| formula | symmetry | functional | formation energy from the elements [eV per atom] |
|---|---|---|---|
| YAgInAl | P4mm | ML-r2SCAN | -0.39 |